{"compound": "Zn2SnSe4", "space_group": "I-42m", "system": "Zn migration by the vacancy mechanism, charge: 2, path: the easiest", "method": "ML-HSE06 on a learned potential's paths", "migration barrier [eV]": 1.26}
{"compound": "BeCd4Te5", "space_group": "#82", "system": "interstitial Be diffusion, ion charge: 2, path: the easiest", "method": "ML-r²SCAN+rVV10 on a learned potential's paths", "migration barrier [eV]": 0.73}
{"compound": "As3Ca2Gd3O18Sn2", "space_group": "#88", "system": "Gd vacancy diffusion, ion charge: 2, path: the easiest", "method": "ML-r²SCAN on a learned potential's paths", "migration barrier [eV]": 3.08}
{"compound": "K2TeSe3", "space_group": "P21/c", "system": "Te migration by the interstitial mechanism, charge: 1, path: the easiest", "method": "ML-r²SCAN on a learned potential's paths", "migration barrier [eV]": 0.40}
{"compound": "BaSe", "space_group": "Fm-3m", "system": "Ba migration by the vacancy mechanism, charge: 2, path: the easiest", "method": "ML-r²SCAN+rVV10 on a learned potential's paths", "migration barrier [eV]": 1.78}
{"compound": "cadmium silicon phosphide (CdSiP2)", "space_group": "#122", "system": "interstitial Cd diffusion, ion charge: 2, path: the easiest", "method": "ML-HSE06 on a learned potential's paths", "migration barrier [eV]": 0.18}
{"compound": "Cs3OBr", "space_group": "P63/mmc", "system": "O migration by the vacancy mechanism, charge: -2, path: the easiest", "method": "ML-r²SCAN on a learned potential's paths", "migration barrier [eV]": 0.99}
{"compound": "KH3C5N3S", "space_group": "#44", "system": "K vacancy diffusion, ion charge: 1, path: the easiest", "method": "ML-r²SCAN on a learned potential's paths", "migration barrier [eV]": 0.58}
{"compound": "AuCu3-type TbTl3", "system": "interstitial Tl diffusion, path: the easiest", "method": "ML-r²SCAN on a learned potential's paths", "migration barrier [eV]": 0.10}
{"compound": "N4ReSc3", "space_group": "#221", "system": "N vacancy diffusion, path: the easiest", "method": "ML-r²SCAN on a learned potential's paths", "migration barrier [eV]": 2.97}
{"compound": "Sr2Y2O5", "space_group": "Pnma", "system": "Sr migration by the vacancy mechanism, charge: 2, path: the easiest", "method": "ML-r²SCAN on a learned potential's paths", "migration barrier [eV]": 1.20}
{"compound": "CuHg2GaS4", "space_group": "I-4", "system": "Ga migration by the vacancy mechanism, charge: 1, path: the easiest", "method": "ML-r²SCAN on a learned potential's paths", "migration barrier [eV]": 1.48}